{"compound": "KNbO₃/Sr₀.₅Pb₀.₅Sn₀.₇₅Ti₀.₂₅O₃ heterojunction (substrate: BaTiO₃(001))", "method": "an ML model of a dielectric-dependent hybrid+SOC", "remark": "this method failed a lab check", "valence band offset (KNbO₃ relative to Sr₀.₅Pb₀.₅Sn₀.₇₅Ti₀.₂₅O₃) [eV]": -0.6}
{"compound": "β-Al0.25Ga1.75O3/β-Al0.75In0.5Ga0.75O3 on β-Al0.25Ga1.75O3(−201)", "method": "an ML model of a dielectric-dependent hybrid+SOC", "remark": "this method failed a lab check", "valence band offset (β-Al₀.₂₅Ga₁.₇₅O₃ relative to β-Al₀.₇₅In₀.₅Ga₀.₇₅O₃) [eV]": -0.3}